Machine-learning estimates, not calculations

According to ML-estimated hybrid DFT (HSE06), the (O_N–Hf_Ga) defect complex in wurtzite GaN has a binding energy (positive if they attract) (between neutral defects) of -0.25 eV.